Rough figures, taken from calculations and perturbed at random.

The 3D migration energy barrier E_m for interstitial hydrogen diffusion in zinc-blende GaSb (No. 216, charge state -1), according to approximate r2SCAN meta-GGA, is about 0.66 eV.
Property: valence-band edge of Si above that of Si0.75Ge0.25; system: the interface of Si on Si0.75Ge0.25(001) (remark: the alloy is an ordered stand-in); approximate HSE06 hybrid DFT value: -0.19 eV.
The binding energy (positive if bound) for neutral defects that approximate HSE06 hybrid DFT assigns to the gallium–vacancy complex (Ga_Sn–Vac_O) in rutile SnO2 is 2.53 eV.
For reference, the approximate r2SCAN meta-GGA activation barrier for 3D migration (upper bound) for interstitial ruthenium diffusion in bulk 2H-WSe2 (No. 194, charge state 0, unpaired electrons: 2) is 2.6 eV.
Approximate r2SCAN+rVV10 with HSE06 band edges | ZrS3 on phosphorene (remark: this method failed a lab check: barrier for holes) | valence-band edge of the bottom layer above that of the top layer | 1.30 eV
When the nitrogen–vacancy pair moving on the oxygen sublattice in zircon-type HfSiO4 (No. 141, charge state +1) (remark: In r2SCAN a form with the empty site further from the guest, or the host further rearranged, lies up to 0.4 eV below the lowest compact form) is treated with approximate r2SCAN meta-GGA, the migration barrier along [1 0 0] is 1.96 eV.
In the case of the magnesium–vacancy complex (Mg_In–Vac_P) in zinc-blende InP, the binding energy (positive if bound) for neutral defects from approximate HSE06 hybrid DFT is about 2.3 eV.
The short answer is that the approximate r2SCAN meta-GGA binding energy (positive if bound) for (Mg_Al–N_O)′ from Mg_Al′ + N_O× for the magnesium–nitrogen complex (Mg_Al–N_O) in θ-Al2O3 (No. 12) is about -0.2 eV.
What does approximate r2SCAN+rVV10 with HSE06 band edges give for the conduction-band edge of the film above that of the substrate of the orthorhombic Ca3GeO(001)/tetragonal MgF2(110) heterojunction? -0.5 eV.
For the interface separation energy of the X1-La2SiO5(010)/zinc-blende ZnTe(110) interface, approximate r2SCAN+rVV10 yields 0.46 J m-2.
Checked the approximate r2SCAN+rVV10 with HSE06 band edges conduction-band edge of the top layer above that of the bottom layer for the 2D heterostructure MoS2/In2Se3-tet and got 0.51 eV.
We consider B on Si's site next to P on Si's site in α-quartz SiO2 (P3221), for which the approximate HSE06 hybrid DFT binding energy (positive if bound) for neutral defects is about 6.57 eV.
Within the approximate r2SCAN+rVV10 approximation, the unrelaxed work of separation W_sep for the IrTe2/1L-GaS junction takes the value about 0.38 J m-2.
In the case of interstitial N in wurtzite AlN (P63mc), the metastable triple acceptor level (-2/-3) below E_c from approximate HSE06 hybrid DFT is 1.28 eV.
Here the transition level (+2/0) above E_v for P on C's site next to P on C's site in C (Fd-3m) (remark: P_C–P_C(0) has rearranged away from the named sites; the host may rearrange around P_C–P_C(0)) is given by approximate HSE06 hybrid DFT as 1.90 eV.
